Estimated by a model fitted to DFT

PtSn (10-10) [P6_3/mmc] on top of ZnCN2 (110) [I-42d]
functional: estimated r²SCAN+rVV10
remark: this method failed a lab check: work of separation
work of separation per unit area: 0.53 J/m2

Lu (10-11) [P6_3/mmc] on top of ThS2 (001) [Pnma]
functional: estimated r²SCAN+rVV10
remark: this method failed a lab check: work of separation
work of separation per unit area: 2.19 J/m2

Mo2GaC (0001) [P6_3/mmc] on top of BaH2 (001) [Pnma]
functional: estimated r²SCAN+rVV10
remark: this method failed a lab check: work of separation
work of separation per unit area: 1.98 J/m2

Fd-3m LiZn(100) on P42/mnm CrO2(100)
functional: estimated r²SCAN+rVV10
work of separation per unit area: 2.34 J/m2

P42/nmc ZrO2(100) on P-62m NaO(10-10)
functional: estimated r²SCAN+rVV10
work of separation per unit area: 1.68 J/m2

VB (010) [Cmcm] on top of Mn2Au (001) [I4/mmm]
functional: estimated r²SCAN+rVV10
work of separation per unit area: 4.4 J/m2

TaC (100) [Fm-3m] on top of LiZn (111) [Fd-3m]
functional: estimated r²SCAN+rVV10
work of separation per unit area: 1.48 J/m2

Au (110) [Fm-3m] on top of V6Si5 (110) [Ibam]
functional: estimated r²SCAN+rVV10
work of separation per unit area: 2.75 J/m2

Ag3Sn (100) [Pmmn] on top of Ir (111) [Fm-3m]
functional: estimated r²SCAN+rVV10
work of separation per unit area: 3.06 J/m2

V6Si5 (011) [Ibam] on top of ThCl4 (100) [I4_1/amd]
functional: estimated r²SCAN+rVV10
remark: this method failed a lab check: work of separation
work of separation per unit area: 0.61 J/m2

Zn2SnO4 (001) [Imma] [spinel (100)] on top of SrZrO3 (110) [Pm-3m]
functional: estimated r²SCAN+rVV10
work of separation per unit area: 1.65 J/m2

Ag3Sn (100) [Pmmn] on top of ZrSe2 (0001) [P-3m1]
functional: estimated r²SCAN+rVV10
remark: this method failed a lab check: work of separation
work of separation per unit area: 0.58 J/m2

Mo(110) on V-ended V2AlC(0001) (211 MAX structure)
functional: estimated r²SCAN+rVV10
remark: this method has passed no lab check, and failed one on pairs that react
interface separation energy: 5.88 J/m2

RbYS2 (0001) [R-3m] on top of PrOI (001) [P4/nmm]
functional: estimated r²SCAN+rVV10
work of separation per unit area: 0.15 J/m2

Pt2Si3 (10-10) [P6_3/mmc] on top of MgGeP2 (001) [I-42d]
functional: estimated r²SCAN+rVV10
remark: this method failed a lab check: work of separation
work of separation per unit area: 1.58 J/m2

R-3m PtCoO2(0001) on Pmc21 AlGaN2(100) [wurtzite (11-20)]
functional: estimated r²SCAN+rVV10
remark: this method failed a lab check: work of separation
work of separation per unit area: 4.34 J/m2

In (101) [I4/mmm] on top of SiO2 (101) [P4_12_12]
functional: estimated r²SCAN+rVV10
remark: this method failed a lab check: work of separation
work of separation per unit area: 1.67 J/m2

BN (100) [F-43m] on top of CaZnF4 (001) [I4_1/a]
functional: estimated r²SCAN+rVV10
work of separation per unit area: 2.6 J/m2

Mg (0001)–Sc-ended ScB2 (11−21) (aluminium diboride type) interface
functional: estimated r²SCAN+rVV10
remark: this method has passed no lab check, and failed one on pairs that react
interface separation energy: 1.42 J/m2

VB2 (10-12) [P6/mmm] on top of Ir4Si5 (001) [P2_1/m]
functional: estimated r²SCAN+rVV10
work of separation per unit area: 4.03 J/m2

NiAl (110) [Pm-3m] on top of AgInS2 (110) [I-42d]
functional: estimated r²SCAN+rVV10
remark: this method failed a lab check: work of separation
work of separation per unit area: 1.41 J/m2

TiO (001) [C2/m] on top of AgGaTe2 (110) [I-42d]
functional: estimated r²SCAN+rVV10
remark: this method failed a lab check: work of separation
work of separation per unit area: 1.62 J/m2

I4/mcm CoSn2(110) on Cmc21 MoP2(010)
functional: estimated r²SCAN+rVV10
work of separation per unit area: 1.99 J/m2

Bi4Si3O12 (110) [I-43d] on top of Bi12SiO20 (110) [I23]
functional: estimated r²SCAN+rVV10
work of separation per unit area: 0.95 J/m2